# Properties predicted by machine learning for real and hypothetical materials (not calculations)

Sb(HSeO3)(SeO3) [Cmc21] by ML-r2SCAN and r2SCAN+rVV10 => ionic part of the relative permittivity 5
ZnRbCl₃ [P6₃/mmc] by ML-r2SCAN and r2SCAN+rVV10 => ionic part of the relative permittivity 6
ZnSiAs₂ [P-4m2] by ML-r²SCAN => ionic part of the relative permittivity 1.4
CaFr₂Cl₄ [I4/mmm] by ML-r2SCAN and r2SCAN+rVV10 => ionic part of the relative permittivity 4.6
SrScAgS3 [P21/m] by ML-r2SCAN and r2SCAN+rVV10 => ionic part of the relative permittivity 11
Ag₂ScY₂KSe₆ [C2] by ML-r2SCAN and r2SCAN+rVV10 => ionic part of the relative permittivity 9
SnCeCa₂N₄ [P2/m] by ML-r²SCAN => ionic part of the relative permittivity 27
TiCaSr₃O₆ [P-1] by ML-r²SCAN => ionic part of the relative permittivity 20
Cs₂ThP₂O₈ [I4₁/amd] by ML-PBEsol+U => ionic part of the relative permittivity 7
Zn₂BaSi₆H₈O₁₁ [P2₁/c] by ML-PBEsol+U => ionic part of the relative permittivity 2.8
TeO₃ [Cmcm] by ML-r²SCAN => ionic part of the relative permittivity 6
SnCl₄ [Cmmm] by ML-r2SCAN+rVV10 and HSE06 => ionic part of the relative permittivity 2.2
SnAlZrYO₇ [P-1] by ML-r²SCAN => ionic part of the relative permittivity 14
Sr₃PAs [Pm-3m] by ML-r2SCAN and r2SCAN+rVV10 => ionic part of the relative permittivity 32
CoAl2Sb2(PO4)6 [R-3] by ML-r2SCAN+U and HSE06 => ionic part of the relative permittivity 3.7
FeN₂H₆Br [C2/c] by ML-r2SCAN and r2SCAN+rVV10 => ionic part of the relative permittivity 2.3
Ga₂ZnTeO₆ [C2/c] by ML-r²SCAN => ionic part of the relative permittivity 10
KS₂ [I4/mcm] by ML-r²SCAN => ionic part of the relative permittivity 2.2
Ge₆Bi₆Se₇O₁₄ [P-1] by ML-r2SCAN and HSE06 => ionic part of the relative permittivity 18
Ca₂SrTe₃ [Immm] by ML-r2SCAN and r2SCAN+rVV10 => ionic part of the relative permittivity 5
ScRbGeSe₃ [P2₁/m] by ML-r2SCAN and r2SCAN+rVV10 => ionic part of the relative permittivity 8
YI₃ [Cmcm] by ML-r2SCAN and r2SCAN+rVV10 => ionic part of the relative permittivity 3.2
VAsO₄F [C2/c] by ML-r2SCAN+U and HSE06 => ionic part of the relative permittivity 10
WY₂O₆ [P2₁2₁2₁] by ML-r2SCAN and HSE06 => ionic part of the relative permittivity 15